Output of a DFT surrogate for known or invented materials (not calculations)

Calculations on Y3Ti3RhPd2 (P-62m) with ML-r2SCAN yield a C_abs/V of a small sphere in water (400–700 nm) of 17 μm²/μm³. Calculations on Sr6Al12ZnAg2Pd3 (No. 69) with ML-r2SCAN yield a C_abs/V of a small sphere in water (400–700 nm) of 20 μm²/μm³. With ML-r2SCAN, we obtain for Ca2Ag3Pd4Sn (No. 115) a C_abs/V of a small sphere in water (400–700 nm) of 28 μm²/μm³. Calculations on ordered Ba0.2Ca0.8Al0.4In0.6 (No. 69) with ML-r2SCAN yield a C_abs/V of a small sphere in water (400–700 nm) of 24 μm²/μm³. Calculations on NbPt6In5 (No. 71) with ML-r2SCAN yield a C_abs/V of a small sphere in water (400–700 nm) of 14 μm²/μm³. With ML-r2SCAN, we obtain for Zr6CuMo (No. 8) a C_abs/V of a small sphere in water (400–700 nm) of 13 μm²/μm³. Calculations on Zr6AlIr5 (P-6) with ML-r2SCAN yield a C_abs/V of a small sphere in water (400–700 nm) of 12 μm²/μm³. With ML-r2SCAN, we obtain for HfZrZn (No. 15) a C_abs/V of a small sphere in water (400–700 nm) of 14 μm²/μm³. Calculations on AuAl2 (No. 225) with ML-r2SCAN yield a C_abs/V of a small sphere in water (400–700 nm) of 23 μm²/μm³. Calculations on CoPd3 (No. 166) with ML-r2SCAN yield a C_abs/V of a small sphere in water (400–700 nm) of 14 μm²/μm³. Calculations on Ta6Si5Ni6W6O2 (No. 147) with ML-r2SCAN yield a C_abs/V of a small sphere in water (400–700 nm) of 11 μm²/μm³. Calculations on AlNi12 (No. 139) with ML-r2SCAN yield a C_abs/V of a small sphere in water (400–700 nm) of 15 μm²/μm³. With ML-r2SCAN, we obtain for LaGa2 (No. 191) a C_abs/V of a small sphere in water (400–700 nm) of 14 μm²/μm³. Calculations on BaPd2Sb2 (No. 129) with ML-r2SCAN+rVV10 yield a C_abs/V of a small sphere in water (400–700 nm) of 28 μm²/μm³. With ML-r2SCAN, we obtain for Ta2Ni9Zn (No. 123) a C_abs/V of a small sphere in water (400–700 nm) of 9.0 μm²/μm³. With ML-r2SCAN, we obtain for Gd2Au2Ag (No. 147) a C_abs/V of a small sphere in water (400–700 nm) of 28 μm²/μm³. Calculations on La3Ga2I2 (No. 12) with ML-r2SCAN+rVV10 yield a C_abs/V of a small sphere in water (400–700 nm) of 17 μm²/μm³. Calculations on LaCuGa6 (No. 123) with ML-r2SCAN yield a C_abs/V of a small sphere in water (400–700 nm) of 11 μm²/μm³. Calculations on NiPt2Ga (No. 63) with ML-r2SCAN yield a C_abs/V of a small sphere in water (400–700 nm) of 15 μm²/μm³. With ML-r2SCAN, we obtain for Y2ZrTaC4 (P2/m) a C_abs/V of a small sphere in water (400–700 nm) of 20 μm²/μm³. With ML-r2SCAN, we obtain for ordered Sr1.5Ca1.5Zn8Cu5Pt3 (No. 38) a C_abs/V of a small sphere in water (400–700 nm) of 23 μm²/μm³. With ML-r2SCAN, we obtain for Y3Mg3RhMn2 (P-62m) a C_abs/V of a small sphere in water (400–700 nm) of 22 μm²/μm³. With ML-r2SCAN, we obtain for La2AlZn12 (No. 125) a C_abs/V of a small sphere in water (400–700 nm) of 13 μm²/μm³. With ML-r2SCAN, we obtain for Ba2SrAl (No. 11) a C_abs/V of a small sphere in water (400–700 nm) of 36 μm²/μm³.